Estimated by a model fitted to DFT

We ran ML-estimated r2SCAN+rVV10 on In(101) on CaMoO4(001) (scheelite structure) (remark: this method failed a lab check: a work of adhesion's change between two substrates) and found that its work of separation is 0.38 J/m².
When an orthorhombic perovskite YScO$_{3}$(100)/orthorhombic perovskite NaMgF$_{3}$(010) stack is calculated with ML-estimated r2SCAN+rVV10, the work of separation is 1.12 J/m².